Surrogate-model predictions

## PbI$_2$ (0001) on NaF (100)
ML-predicted r2SCAN+rVV10 results
ideal work of separation (W$_{sep}$): 0.18 J/m2

## Fm-3m RbF(100) on Pnma BaH2(100)
ML-predicted r2SCAN+rVV10 results
ideal work of separation (W$_{sep}$): 0.42 J/m2

## SrS$_2$ (112) on KZnF$_3$ (100)
ML-predicted r2SCAN+rVV10 results
ideal work of separation (W$_{sep}$): 1.08 J/m2

## ZrB$_2$ (10-11) on Ti$_2$GaN (0001)
ML-predicted r2SCAN+rVV10 results
ideal work of separation (W$_{sep}$): 4.23 J/m2

## GaAs (100) on ZrSe$_3$ (101)
ML-predicted r2SCAN+rVV10 results
ideal work of separation (W$_{sep}$): 0.85 J/m2

## Fe(110) on Mo-ended Mo2B(001) (CuAl2 structure)
ML-predicted r2SCAN+rVV10 results
remark: this method has passed no lab check, and failed one on pairs that react
separation work: 5.01 J/m2

## CuSe$_2$ (101) on BeTe (100)
ML-predicted r2SCAN+rVV10 results
remark: this method failed a lab check: work of separation
ideal work of separation (W$_{sep}$): 0.65 J/m2

## Ti$_2$O (01-11) on NaLuS$_2$ (10-14)
ML-predicted r2SCAN+rVV10 results
remark: this method failed a lab check: work of separation
ideal work of separation (W$_{sep}$): 1.07 J/m2

## V$_3$Ge (100) on SrO (100)
ML-predicted r2SCAN+rVV10 results
remark: this method failed a lab check: work of separation
ideal work of separation (W$_{sep}$): 1.33 J/m2

## MoP (10-10) on Mo$_2$N (001)
ML-predicted r2SCAN+rVV10 results
ideal work of separation (W$_{sep}$): 3.1 J/m2

## Immm V3B4(001) on Fm-3m Co(111)
ML-predicted r2SCAN+rVV10 results
ideal work of separation (W$_{sep}$): 4.91 J/m2

## Ru (10-10) on KLaO$_2$ (0001)
ML-predicted r2SCAN+rVV10 results
remark: this method failed a lab check: work of separation
ideal work of separation (W$_{sep}$): 0.64 J/m2

## F-43m ZnTe(110) on Pnma P2O5(100)
ML-predicted r2SCAN+rVV10 results
ideal work of separation (W$_{sep}$): 0.12 J/m2

## LaMg (111) on monoclinic HfZrO$_4$ (102) [ferroelectric hafnia (210)]
ML-predicted r2SCAN+rVV10 results
remark: this method failed a lab check: work of separation
ideal work of separation (W$_{sep}$): 1.98 J/m2

## P6/mmm SrAg5(0001) on C2/c Ta2O5(100)
ML-predicted r2SCAN+rVV10 results
remark: this method failed a lab check: work of separation
ideal work of separation (W$_{sep}$): 1.17 J/m2

## P63/mmc AuSn(10-11) on Cmce LaOS(111)
ML-predicted r2SCAN+rVV10 results
remark: this method failed a lab check: work of separation
ideal work of separation (W$_{sep}$): 0.91 J/m2

## Fm-3m K2S(110) on Pn-3m SiC2N4(110)
ML-predicted r2SCAN+rVV10 results
ideal work of separation (W$_{sep}$): 0.54 J/m2

## Cu (110) on hexagonal CdSe (11-20)
ML-predicted r2SCAN+rVV10 results
remark: this method failed a lab check: work of separation
ideal work of separation (W$_{sep}$): 1.39 J/m2

## Tm (0001) on Mo$_2$GaC (10-12)
ML-predicted r2SCAN+rVV10 results
ideal work of separation (W$_{sep}$): 3.79 J/m2

## NiAl (110) on tungsten carbide-type TaN (10−10)
ML-predicted r2SCAN+rVV10 results
remark: this method has passed no lab check, and failed one on pairs that react
separation work: 1.82 J/m2

## MgAl$_2$C$_2$ (0001) on Ba$_3$Nb$_2$O$_8$ (0001)
ML-predicted r2SCAN+rVV10 results
ideal work of separation (W$_{sep}$): 0.63 J/m2

## Sc$_5$Ge$_3$ (10-10) on Li (110)
ML-predicted r2SCAN+rVV10 results
ideal work of separation (W$_{sep}$): 1.64 J/m2

## Th (100) on Cs$_2$TeBr$_6$ (100)
ML-predicted r2SCAN+rVV10 results
remark: this method failed a lab check: work of separation
ideal work of separation (W$_{sep}$): 0.44 J/m2

## Pm-3n Nb3Ge(110) on C2/m BiSe2(100)
ML-predicted r2SCAN+rVV10 results
remark: this method failed a lab check: work of separation
ideal work of separation (W$_{sep}$): 3.53 J/m2

## Al (001) on ScB$_2$ (10−11)
ML-predicted r2SCAN+rVV10 results
remark: this method has passed no lab check, and failed one on pairs that react
separation work: 2.52 J/m2

## FePt (001) on Cu$_3$VSe$_4$ (110)
ML-predicted r2SCAN+rVV10 results
remark: this method failed a lab check: work of separation
ideal work of separation (W$_{sep}$): 2.32 J/m2

## PdHg (110) on RuO$_2$ (100)
ML-predicted r2SCAN+rVV10 results
ideal work of separation (W$_{sep}$): 1.33 J/m2

## YZn (110) on ScPt (110)
ML-predicted r2SCAN+rVV10 results
ideal work of separation (W$_{sep}$): 2.31 J/m2

## Ir (100) on RbO (011)
ML-predicted r2SCAN+rVV10 results
remark: this method failed a lab check: work of separation
ideal work of separation (W$_{sep}$): 0.72 J/m2

## Zr$_2$InN (0001) on K$_3$AuO (110)
ML-predicted r2SCAN+rVV10 results
remark: this method failed a lab check: work of separation
ideal work of separation (W$_{sep}$): 0.52 J/m2

## F-43m ScPtSb(110) on Fm-3m ZrO2(110)
ML-predicted r2SCAN+rVV10 results
ideal work of separation (W$_{sep}$): 1.61 J/m2

## LuS (100) on AgLaOS (001)
ML-predicted r2SCAN+rVV10 results
remark: this method failed a lab check: work of separation
ideal work of separation (W$_{sep}$): 1.45 J/m2